Machine-learning estimates, not calculations

Formula	Case	Functional	Remark	Result
4H-SiC	S on C's site next to Sb on Si's site	ML-predicted HSE06	shallow levels aren't counted	+1/0 level relative to the VBM 3.12 eV
zinc-blende GaAs	complex of aluminum substituting for gallium and a manganese interstitial	surrogate HSE06	-	binding energy for Al_Ga(0) + Mn_i(+2) → Al_Ga–Mn_i(+2) 0.07 eV